A fitted model's guesses for possibly hypothetical materials

| formula | space group | method | remark | result |
|---|---|---|---|---|
| trigonal BaCa₂Se₃ | P3̄m1 | ML-HSE | - | estimated VBM–CBM gap 2.7 eV |
| Pm3̄m LaMg(110)/P4₂/ncm AuI(001) interface | - | ML-r2SCAN+rVV10 with HSE06 band edges | this method failed a lab check | Schottky barrier to the conduction band 1.3 eV |